Estimates, from a fitted model

# ML-estimated room-temperature thermal conductivity [W/(cm K)]; ML-estimated Young's modulus [GPa]
K$_{0.2}$Na$_{0.8}$Ni$_2$S$_2$: 0.0356, 64
ordered Ga$_{0.875}$Al$_{0.125}$As: 0.119, 109
Ho$_3$As$_5$O$_{12}$ [I$\bar{4}$3m, no. 217]: 0.0259, 87
Ho3Ta0.1Nb0.9O7: 0.0097, 200
Sr$_2$MnV$_2$O$_8$: 0.0198, 87
In$_4$CdSe$_7$: 0.0150, 40.6
Mg$_{0.9}$Hg$_{0.1}$Se: 0.0160, 71
K$_{0.18}$Cs$_{2.82}$Bi$_2$I$_6$Cl$_3$: 0.00199, 17.5
Ag$_9$RbTe$_5$: 0.00204, 32.2
Os$_4$GdAs$_2$ [P4$_2$/mnm, no. 136]: 0.078, 209
YSbFe: 0.0392, 109
NaYW$_2$S$_8$: 0.0161, 38.4
SnCd$_2$: 0.378, 43.3
alpha-KHoW$_2$O$_8$: 0.0291, 101
Al$_2$ClO$_5$: 0.051, 106
MoSn$_2$O$_5$ [P2$_1$/c, no. 14]: 0.0301, 62
ZnSnP$_{1.8}$As$_{0.2}$: 0.0426, 99
Bi$_2$Mn$_2$Yb: 0.0292, 55
BiFPbSe$_3$Sr: 0.0067, 57
Mn$_{0.6}$Cd$_{0.4}$Te: 0.0163, 37.5
Bi$_2$S$_{0.61}$Te$_{2.39}$: 0.0101, 48.6
Ba$_{0.9}$Ca$_{0.1}$O: 0.0128, 96
AgTaSe$_3$: 0.0086, 83
Ba0.66K0.34Fe2As2: 0.0237, 87